Machine-learning estimates for real and hypothetical materials (not first-principles results)

Crystal, Symmetry, Theory, n(0)
LiAgGa2Te4, I-4, ML-r2SCAN shifted to the HSE06 gap, 2.80
tetragonal ZnCdTe₄Cl₄, I-4m2, ML-r2SCAN+rVV10 shifted to the HSE06 gap, 2.62
orthorhombic C₁₂H₂₃N₂Rh, Cmc2₁, ML-r2SCAN+rVV10 shifted to the HSE06 gap, 1.75
triclinic C₆H₇IN₂S, P-1, ML-r2SCAN+rVV10 shifted to the HSE06 gap, 1.97